To the reader: each result here is what a machine-learned model estimates the named functional would give, not a calculation or measurement. Some random noise has been added.

In ML-predicted HSE06, the binding energy associated with one Sn atom in place of a host Ca atom with P at a site normally held by F as its nearest neighbour in fluorite CaF2 (remark: all defects neutral) is about 5.8 eV.
Next is a complex of a single Sc atom replacing Al and the Ti_i defect at nearest-neighbour separation in AlAs (F-43m), where ML-predicted HSE06 puts the binding energy (separated minus paired, all defects neutral) at 0.4 eV.
The ML-predicted HSE06 functional places the defect binding energy (pair and separate parts all uncharged, positive means bound) for a complex of substitutional Ba on the Ti site and the Re-on-Ti substitution at nearest-neighbour separation in rutile TiO2 at about 2.1 eV.
When a single C interstitial directly beside an interstitial C atom in monoclinic HfO2 is treated with ML-predicted HSE06, the neutral-pair binding energy is about 2.0 eV.
Density functional theory with ML-predicted HSE06 puts the binding energy (drop in energy from two distant neutral defects to one neutral pair) for the 1NN complex of a single C interstitial with the Re_B substitutional defect in zinc-blende BAs at about 1.92 eV.
Density functional theory with ML-predicted HSE06 puts the defect-pair binding energy for Sc2O3 (Ia-3) with the Pd_i defect sitting right next to substitutional Ba on the Sc site (remark: all defects neutral) at about 4.86 eV.
For an added Mo atom on top of the layer directly beside Mn substituting for W in monolayer WSe2 (remark: all defects neutral), we find the ML-predicted HSE06 pairwise binding energy to be about 3.07 eV.
The pair binding energy (energy of the isolated neutral defects minus that of the neutral pair) that ML-predicted HSE06 assigns to the nearest-neighbour pair of Ti on the Si sublattice and one Re atom in place of a host Si atom in SiC (F-43m) is 0.32 eV.
The pairing energy (isolated neutral defects minus neutral pair, positive if bound) for a complex of an extra vanadium atom between lattice sites and an interstitial Co atom at nearest-neighbour separation in BAs, according to ML-predicted HSE06, is about 1.3 eV.
For a system consisting of Pt occupying one Si site next to a single Zn interstitial in SiO2 (remark: all defects neutral), the ML-predicted HSE06 binding energy is 6.7 eV.
Within ML-predicted HSE06, the pair dissociation energy (energy needed to split the neutral pair into isolated neutral defects) for the N vacancy directly beside the Na_N substitutional defect in orthorhombic Si2N2O comes to 0.74 eV.
According to ML-predicted HSE06, the binding energy (cost of moving the two defects far apart, all species neutral) for one Se atom in place of a host O atom directly beside As substituting for O in polar orthorhombic HfO2 equals 1.6 eV.
For θ-Al2O3 containing a single P atom replacing O and interstitial Hf as nearest neighbours (remark: all defects neutral), we find the ML-predicted HSE06 defect-defect binding energy to be about 5.4 eV.
For the defect binding energy (pair and separate parts all uncharged, positive means bound) for Pt at an interstitial site and the Si_O substitutional defect on neighbouring sites in rutile SnO2, the ML-predicted HSE06 value is about 4.1 eV.
Note that the ML-predicted HSE06 pairing energy (isolated neutral defects minus neutral pair, positive if bound) for a defect pair in rutile SnO2 with the Ag-on-Sn substitution next to Ta on the Sn sublattice is 1.75 eV.
The ML-predicted HSE06 number for the pair binding energy (energy of the isolated neutral defects minus that of the neutral pair) of InGaAs2 containing an interstitial Cu atom and La occupying one Ga site as nearest neighbours is 1.0 eV.
For a defect pair in quartz-type GeO2 with one Nb atom in an interstitial position next to Li at an interstitial site, ML-predicted HSE06 gives the binding energy (neutral pair relative to its separate neutral parts, positive if bound) as about 1.64 eV.
For the nearest-neighbour configuration of Pd substituting for Ti and Ni occupying one Ti site in TiO2 (P42/mnm), ML-predicted HSE06 gives the pair binding energy (energy of the isolated neutral defects minus that of the neutral pair) as 0.6 eV.
